Approximate values from a learned model for known or invented materials (not simulated directly)

When the Nb(110)/single-layer SnO junction is calculated with ML-r2SCAN+rVV10, the W$_{ad}$ (unrelaxed) is 1.57 J m⁻².
We ran ML-r²SCAN on Th2Ta21Fe9Re2B32 (Cmme) and found that its predicted VBM–CBM gap is 0.00 eV.
When KGdMo$_2$O$_8$ (potassium gadolinium molybdate) (P2$_1$/m, No. 11) is calculated with ML-r²SCAN, the bulk modulus B is 44.4 GPa.
We ran ML-r2SCAN+U+rVV10 on Mg4NiO4(OH)2 (P-3) and found that its CBM effective mass is 2.67 mₑ.
When the (01$\bar{1}$5) face of Hf$_3$C$_2$ (hafnium carbide) (R$\bar{3}$m, No. 166) is calculated with ML-RPBE, the RPBE E$_{ad}$(OH) is -2.38 eV.
We ran ML-r2SCAN+rVV10 on CsTlHfTe2S (P-1) and found that its CBM effective mass is 1.27 mₑ.
When MoPt on amorphous SiO2 is calculated with ML-r²SCAN (remark: a learned potential made the glass), the W$_{sep}$ (unrelaxed) is 0.96 J m⁻².
When MgZnGeO3 (P-1) is calculated with ML-r²SCAN, the predicted VBM–CBM gap is 2.56 eV.
We ran ML-r2SCAN with hybrid band edges on an a-Lu$_2$O$_3$ gate dielectric on InP (remark: a learned potential made the glass; this method failed a lab check) and found that its conduction-band offset ΔE$_c$ (Lu$_2$O$_3$ minus InP) is 2.28 eV.
We ran ML-r²SCAN on the (10$\bar{1}$) ordered Zr$_{0.5}$Ti$_{0.5}$Sb surface (P2$_1$, No. 4) and found that its E$_{ad}$ of H using r²SCAN is -0.69 eV.
We ran ML-HSE on SrSiTeO6 (P312) and found that its predicted VBM–CBM gap is 5.54 eV.
We ran ML-r²SCAN on Tb$_8$Cd$_3$Pt$_3$Rh$_2$ intermetallic (F$\bar{4}$3m, No. 216) and found that its bulk modulus B is 87 GPa.
We ran ML-r²SCAN on the (312) face of Ti$_6$FeGa intermetallic (Pm$\bar{3}$, No. 200) and found that its surface energy γ is 2.00 J m⁻².
We ran ML-HSE06+SOC on the junction between Hg$_{0.625}$Cd$_{0.375}$Se$_{0.125}$Te$_{0.875}$ and Cd$_x$Mg$_{1-x}$Te (x = 0.875) on CdTe(110) (remark: this method failed a lab check) and found that its hole barrier from Hg$_{0.625}$Cd$_{0.375}$Se$_{0.125}$Te$_{0.875}$ into Cd$_{0.875}$Mg$_{0.125}$Te is 0.35 eV.
We ran ML-r2SCAN+rVV10 on amorphous In–C–N (51 at.% In, 26 at.% C and 23 at.% N, 1.877 g/cm3) (remark: a learned potential made the glass) and found that its formation energy per atom is 0.07 eV atom⁻¹.
We ran ML-r²SCAN on melilite-type Nd$_2$Be$_2$GeO$_7$ (remark: without LO-TO splitting) and found that its top zone-centre optical mode is 943 cm-1.